Li2AgVS4 in I-42m, #121, (101) face / ML-r²SCAN / γ_surf 0.33 J m-2
Mg6In8SiNi16Os in P-1, #2 / ML-r²SCAN / bulk modulus 126 GPa